These calculated values have been blurred a little, so none is exact

When a pair made of a chlorine-on-carbon substitution and silicon on the carbon site in 4H-silicon carbide (P6_3mc) is calculated with approximate HSE06, the (2+/1+) level's depth below the conduction band minimum is 1.35 eV.